All results below come from a machine-learned surrogate that estimates what the named method would give; none is a calculation or measurement. Some random noise has been added.

The ML-predicted HSE06 data give the E_b for neutral pair from neutral constituents (energy cost of separating the pair) for the Br–C complex (Br_Si–C_Si) in diamond cubic Si (Fd-3m, #227) as 1.2 eV.
We report the ML-predicted HSE06 binding energy of the added interstitial for interstitial Ag attached to a vacant site bordered by two Sn in substitutional positions in Si-I (remark: all defects neutral) as 3.2 eV.
The predicted binding energy E_b (> 0 is attractive) for neutral pair from neutral constituents for a defect pair of an O interstitial defect and a Mo interstitial defect in Si-I, using ML-predicted HSE06, is 0.4 eV.
Evaluating the E_b for neutral pair from neutral constituents (positive means attraction) for Pt on Si's site next to interstitial Al in diamond cubic Si (Fd-3m) with ML-predicted HSE06 gives about 2.2 eV.
Entry for the Ru–N complex (Ru(Ge)–N(Ge)) in zinc-blende Si0.5Ge0.5 (alloy with ordered site occupancy): ML-predicted HSE06 association energy for neutral defects (isolated defects minus complex) = 1.03 eV.
Going by ML-predicted HSE06, the binding energy Eb (> 0 is attractive) for neutral pair from neutral constituents for a bromine–zinc defect pair (Br_Si–Znᵢ) in zinc-blende SiGe (an ordered alloy) should be about 2.5 eV.
We report the ML-predicted HSE06 interstitial binding energy (relative to the existing neutral cluster and a distant neutral interstitial, positive if bound) for a single Zr interstitial added to a dopant-vacancy complex of composition Be3V in diamond-cubic Ge (Fd-3m) as 2.3 eV.
The entry for Sb incorporated on the Ge sublattice adjacent to Ta incorporated on the Ge sublattice in zinc-blende Si0.5Ge0.5 (F-43m, #216, an ordered alloy) records the ML-predicted HSE06 E_bind (> 0 is attractive) for neutral defects as about 0.41 eV.
For the cluster binding energy (isolated neutral vacancy and dopants minus the neutral cluster) of a complex of one vacancy and two As and two S on adjoining lattice sites in Ge, ML-predicted HSE06 yields 7.64 eV.
For the iron–molybdenum complex (Fe_i–Mo_Ge) in diamond-cubic germanium, we find the ML-predicted HSE06 binding energy of the complex for neutral defects (energy released on pairing) to be 2.5 eV.
Q: What is the ML-predicted HSE06 E_bind (neutral pair from neutral constituents, positive if bound) for H on Si's site next to Ni on Si's site in diamond cubic Si (Fd-3m)? A: 1.8 eV.
For H on Si's site next to Y on Si's site in zinc-blende SiGe (F-43m, an ordered alloy), the ML-predicted HSE06 E<sub>b</sub> (energy released on pairing) for neutral defects is 2.0 eV.
The ML-predicted HSE06 result for the E_bind for neutral defects (positive means attraction) of Mn on Si's site next to interstitial Zr in diamond cubic Si (Fd-3m) is 2.43 eV.
